Neural-network predictions for possibly hypothetical materials (not simulated directly).

[ML-r2SCAN+rVV10] Rb₄ZnTe₅ (rubidium zinc telluride) (space group Ibam, orthorhombic), (011) face: ionization potential = 3.86 eV